Formula; Space group; Case; Method; Remark; Result
V2IN(10-12) slab; P63/mmc; -; ML-DFT-r2SCAN; -; γ_surf 0.5 J m-2
monoclinic double perovskite Sr2InNbO6; -; lithium-for-strontium substitution, under the most favorable growth conditions for the defect; ML-r2SCAN with HSE06 band edges; further charges may be stable; defect formation energy E^f for a mid-gap Fermi level 0.7 eV